## bismuth-nitrogen-hydrogen glass (46 at.% Bi, 9 at.% N and 45 at.% H, 2.162 g/cc)
ML-r2SCAN+rVV10 results
remark: a learned potential made the glass
mean bond length: 2.383 Å

## germanium-arsenic-tellurium glass (25 at.% Ge, 44 at.% As and 31 at.% Te)
ML-r2SCAN+rVV10 results
remark: a learned potential made the glass
mean bond length: 2.560 Å

## Sn-Zr-Ge-Zn-O glass (cation ratio Sn:Zr:Ge:Zn = 58:22:13:7)
ML-r2SCAN+rVV10 results
remark: a learned potential made the glass
mean bond length: 2.055 Å

## Ta-doped ZrO₂ glass (6 cation % Ta)
ML-r2SCAN+rVV10 results
remark: a learned potential made the glass
mean bond length: 2.125 Å

## Al-Si-Ti-O glass (cation ratio Al:Si:Ti = 58:24:18)
ML-r2SCAN+rVV10 results
remark: a learned potential made the glass
mean bond length: 1.791 Å

## amorphous Hf56W24Ti20 oxide
ML-r2SCAN+rVV10 results
remark: a learned potential made the glass
mean bond length: 2.016 Å

## amorphous C63Si30B7 at 2.865 g/cm³
ML-r2SCAN+rVV10 results
remark: a learned potential made the glass
mean bond length: 1.772 Å

## Ga-Ta-O glass (cation ratio Ga:Ta = 75:25)
ML-r2SCAN+rVV10 results
remark: a learned potential made the glass
mean bond length: 1.911 Å

## Sn-Zn-In-Ge-O glass (cation ratio Sn:Zn:In:Ge = 30:30:27:13)
ML-r2SCAN+rVV10 results
remark: a learned potential made the glass
mean bond length: 2.047 Å

## amorphous Ga24Sb6Te70
ML-r2SCAN+rVV10 results
remark: a learned potential made the glass
mean bond length: 2.731 Å

## Al-Zr-Si-O glass (cation ratio Al:Zr:Si = 48:38:14)
ML-r2SCAN+rVV10 results
remark: a learned potential made the glass
mean bond length: 1.940 Å

## silver-phosphorus-selenium glass (51 at.% Ag, 24 at.% P and 25 at.% Se)
ML-r2SCAN+rVV10 results
remark: a learned potential made the glass
mean bond length: 2.677 Å

## amorphous Si87S13 oxide
ML-r2SCAN+rVV10 results
remark: a learned potential made the glass
mean bond length: 1.619 Å

## amorphous Ta51Si45Co4
ML-r²SCAN results
remark: a learned potential made the glass
mean bond length: 2.802 Å

## amorphous Fe34K30Si26Sr10 oxide
ML-r2SCAN+rVV10 results
remark: a learned potential made the glass
mean bond length: 2.353 Å

## (Hf₀.₆₃Ge₀.₂₃Si₀.₁₄)O₂ glass
ML-r2SCAN+rVV10 results
remark: a learned potential made the glass
mean bond length: 1.996 Å

## Al-Hf-La-O glass (cation ratio Al:Hf:La = 45:41:14)
ML-r2SCAN+rVV10 results
remark: a learned potential made the glass
mean bond length: 2.072 Å

## Si-Zr-Al-B-O glass (cation ratio Si:Zr:Al:B = 34:26:23:17)
ML-r2SCAN+rVV10 results
remark: a learned potential made the glass
mean bond length: 1.802 Å

## amorphous Si31Ge29Al25Zr15 oxynitride with 50% N
ML-r2SCAN+rVV10 results
remark: a learned potential made the glass
mean bond length: 1.880 Å

## In-Zr-B-Sn-O glass (cation ratio In:Zr:B:Sn = 37:27:20:16)
ML-r2SCAN+rVV10 results
remark: a learned potential made the glass
mean bond length: 2.052 Å

## tin-arsenic-antimony glass (36 at.% Sn, 60 at.% As and 4 at.% Sb)
ML-r2SCAN+rVV10 results
remark: a learned potential made the glass
mean bond length: 2.693 Å

## B-K-Al-O glass (cation ratio B:K:Al = 61:30:9)
ML-r2SCAN+rVV10 results
remark: a learned potential made the glass
mean bond length: 2.135 Å

## amorphous Sb19S22Te39Se20
ML-r2SCAN+rVV10 results
remark: a learned potential made the glass
mean bond length: 2.630 Å

## Hf-La-O glass (cation ratio Hf:La = 51:49)
ML-r2SCAN+rVV10 results
remark: a learned potential made the glass
mean bond length: 2.305 Å